Values estimated by a neural network for materials that may not exist (not first-principles results):

Within ML-r2SCAN, a-MoPdN (atomic ratio Mo:Pd:N = 27:11:62) (remark: a learned potential made the glass; the modulus is about 15% above a fully relaxed glass's) is found to have a modulus of elasticity in tension of 120 GPa.
the interface between crystalline TaWN2 and Al2O3 was studied in ML-r2SCAN (remark: a learned potential made the glass), where its unrelaxed work of separation equals 1.18 J m-2.
amorphous Sc0.9Ga0.1O1.5 on InP was studied in ML-r2SCAN with hybrid band edges (remark: a learned potential made the glass; this method failed a lab check), where its electron tunneling barrier equals 2.53 eV.
Within ML-r2SCAN+rVV10, Ba1 In1 La1 Se4 (P21/m) is found to have a modulus of elasticity in shear of 17.3 GPa.
The (311) surface of PtGa2Al8 (C2/m) was studied in ML-r2SCAN, where its work function φ equals 4.23 eV.
Within ML-r2SCAN+rVV10, amorphous Al57Si26Ni11Sr6 oxide (remark: a learned potential made the glass) is found to have a material density of 3.13 g/cm³.
Within ML-r2SCAN+rVV10 with HSE06 band edges, a vanadium self-interstitial in Cu3 Se1 Te3 V1 (R3m) (remark: further charges may be stable) is found to have a charge-state transition level (+/0) referenced to the VBM of 0.63 eV.
B1 Ge1 O5 Y1 (C2/c) was studied in ML-r2SCAN+rVV10, where its modulus of elasticity in shear equals 88 GPa.
AuZn on H-terminated diamond(110) was studied in ML-r2SCAN with HSE06 band edges (remark: this method failed a lab check), where its barrier height ΦBn equals 4.91 eV.
Within ML-r2SCAN, the (N_S + S_N) defect complex in calcium thiocyanate (C2/c) (charge: 0) is found to have an E_f (close antisite pair) of 0.94 eV.
a-Al–Si–La–O (28.9 at.% Al, 7.3 at.% Si, 2.3 at.% La and 61.5 at.% O) was studied in ML-r2SCAN (remark: a learned potential made the glass), where its ΔE_form equals -3.13 eV/atom.
Within ML-r2SCAN, Ga2 Ge1 O4 (Ama2) is found to have a hole effective mass of 3.3 m_e.